Neural-network predictions for real and hypothetical materials:

[ML-r²SCAN] Sc4In3SbTeSe3 in I4/mmm: plasma frequency = 3.53 eV
[ML-r²SCAN] SnMn2Hf3 in Cmmm: plasma frequency = 2.84 eV
[ML-r²SCAN] Cr2Ce2C3 in C2/m: plasma frequency = 1.65 eV
[ML-r²SCAN] Ru12Re6Ga7La4 in P-62c: plasma frequency = 2.09 eV
[ML-r²SCAN] Fe12Sc4Hf5As40 in P1: plasma frequency = 1.08 eV
[ML-r²SCAN] RhCa6Sr2 in P-42_1m: plasma frequency = 2.39 eV
[ML-r²SCAN] Ag6InZn3Al3Zr2 in Pmmn: plasma frequency = 3.91 eV
[ML-r²SCAN] Ga2Zr2Na in C2/m: plasma energy in r2SCAN = 2.33 eV
[ML-r²SCAN] AlMg4Ba in Pmma: plasma frequency = 3.03 eV
[ML-r²SCAN] ScNb6Fe2Sn3C4N in Pmmn: plasma frequency = 2.67 eV
[ML-r²SCAN] Zn8Au3Y3 in P3m1: plasma frequency = 3.44 eV
[ML-r2SCAN+rVV10] Sn2SrSb in P4/mmm: plasma frequency = 6.76 eV
[ML-r²SCAN] Ga2Cu2Sc in P4/nmm: plasma frequency = 5.85 eV
[ML-r²SCAN] Ag5Mg4La in P4/mmm: plasma frequency = 5.80 eV
[ML-r²SCAN] Y7Ni5Sb4PdAu in P4/mmm: plasma frequency = 2.60 eV
[ML-r²SCAN] Zn4Pt3RhBa2 in P-4m2: plasma frequency = 3.43 eV
[ML-r²SCAN] Ba2RhSn in R3m: plasma frequency = 2.77 eV
[ML-r²SCAN] MgCaBa4 in P4/mmm: plasma frequency = 2.04 eV
[ML-r²SCAN] Zn7Hf8Y8N7 in P3_112: plasma energy in r2SCAN = 2.01 eV
[ML-r²SCAN] Zn4Nb9Zr4Si3 in Im-3m: plasma frequency = 2.64 eV
[ML-r2SCAN, from the Fermi surface] ThRu3Ir2 in P63/mcm: mean plasma frequency = 4.36 eV
[ML-r2SCAN+rVV10] Hg3Cs in P6_3/mmc: plasma frequency = 3.73 eV
[ML-r²SCAN] Mn2In9Co6 in P3m1: plasma frequency = 2.69 eV
[ML-r2SCAN, from the Fermi surface] Cu3Al26Ca3As3 in P4mm: mean plasma frequency = 4.15 eV